compound & functional & unrelaxed work of separation [J/m²] \\
\hline
monolayer ZrS3 on Ti2CCl2 & ML-r2SCAN+rVV10 & 0.28 \\
ML Bi$_{2}$Te$_{3}$/Fe (110) & ML-r2SCAN+rVV10 & 2.30 \\